These calculated values have been blurred a little, so none is exact.

The approximate HSE06 prediction for the pair binding energy (neutral defects, isolated defects minus complex) of the complex formed by substitutional Au and substitutional In in Si is 1.32 eV.
Within approximate r²SCAN (VASP, relaxed, k points: 4), the electron barrier height shift for the B_Si point defect in layer 1 of Si0.5Ge0.5/a-Ti0.50(Si,Ge)0.50 interface sample 18 (site 1, coordination environment: 1 Ti, 1 Ge, 3 Si) comes to about 0.06 eV.
The approximate r²SCAN result for the energy difference ΔE for Si-site substitution in bulk-like Si, measured from the main interface site of Sb substituting for Ge or Si at the Si/Si0.75Ge0.25(001) interface (1.66×10¹⁴ cm⁻²) (remark: the alloy is an ordered stand-in) is -0.05 eV.
Note that the approximate HSE06 metastable (−3/−2) triple acceptor level above the valence band for the complex formed by N at the O position and Sr at the Hf position in monoclinic HfZrO4 (hafnium zirconium oxide) (Pc, no. 7, chemically ordered alloy) is 2.47 eV.
